Estimates from a network trained on simulations for known or invented materials (not calculations):

compound  space group  case  method  remark  result
orthorhombic ordered Hg₀.₇₅Cd₀.₂₅S  Pmn2₁  In_Cd  ML-hybrid DFT (HSE06)  further charges may be stable  (0/1+) thermodynamic transition level above the valence band edge 0.85 eV
amorphous Al78Si22 oxide  -  -  ML-DFT (r2SCAN)  a learned potential made the glass  formation energy per atom (ΔEf) -3.07 eV/atom
Al0.9375Ga0.0625As/InP on InP(001)  -  -  ML-HSE06+SOC  this method failed a lab check  conduction-band offset (InP minus Al₀.₉₃₇₅Ga₀.₀₆₂₅As) -0.35 eV
rhombohedral Li₃CoN₆O₁₂  R3̄  -  ML-r²SCAN+U  -  electron band mass 8.4 m_e
amorphous AsSbTeSe (atomic ratio As:Sb:Te:Se = 20:24:29:27)  -  -  ML-r²SCAN+D3  a learned potential made the glass  estimated band gap (tail states excluded) 1.18 eV
Ni₃Sn₄ contact to Ga₂AsSb(110)  -  -  ML-DFT (r2SCAN)  -  interfacial energy γ 0.70 J/m2
ZnAlSbTe  R3m  (11-20) surface  ML-r²SCAN+rVV10  -  valence band maximum below the vacuum level 5.21 eV
hexagonal Cs₆OF₄  P6̄m2  (112̄0) face, from the bulk band edges  ML-r²SCAN+rVV10  -  valence band maximum below the vacuum level 2.14 eV